Estimates, from a fitted model

# ML-estimated fundamental gap [electron volts]; ML-estimated formation energy [eV/atom]; ML-estimated bulk modulus [gigapascals]; ML-estimated highest phonon frequency [cm⁻¹]; ML-estimated elastic modulus [gigapascals]
Li₂SiP₂, 2.4 -0.64 51 538 73
Ca2La2O5, 5.3 -3.5 110 588 143
La₄Ti(SeO)₄, 0.51 -2.9 75 550 92
B₂.₇Bi₆.₃S₆O₇.₅, 1.8 -1.2 55 1085 62
Na₃Zn(LuO₂)₅, 5.0 -3.2 110 648 156
SrNdKSe₃, 3.0 -2.1 36 184 54
La₄P₂Te₂S, 0.9 -1.9 55 314 74
In₂₁.₀₆Bi₄.₉₄O₃₈, 3.0 -1.7 160 659 159
K₂Mg₀.₆Hg₂.₄Si₂S₈ (space group Aea2), 2.9 -0.9 28 576 36.0
Ba₃F₃BiS₃, 1.9 -2.7 47 361 65
MgSnAs₂, 1.1 -0.37 54 300 60
Pd₂OI₂, 1.0 -0.40 28 643 30.9
RbMnTaO₄ (space group P4₃22), 3.1 -2.7 90 835 101
MgCd₂Te₃, 2.2 -0.68 40 251 35.7
In0.08Lu0.92Ga3S6, 3.0 -1.2 49 412 65
BaCu₂Ge₀.₅Sn₀.₅Se₄, 1.6 -0.8 46 278 55
Ba₂Cu₃Ge₂As₆O₂₄, 3.0 -1.7 64 1005 94
Cs2HfH6, 4.0 -0.42 19 1575 28.8
Bi₄Si₃O₁₀.₈S₁.₂, 3.5 -2.1 59 994 97
CdNa₀.₂Li₁.₈GeO₄, 4.1 -2.0 80 762 92
Sr2Zn0.58TeNi0.42O6 (space group C2/m), 3.9 -2.3 130 769 128
CdBiIO₂, 2.6 -1.1 45 494 54
AgYGeSe₄, 1.7 -0.9 42 283 51
NiS₂O₅, 3.8 -1.3 33 1167 58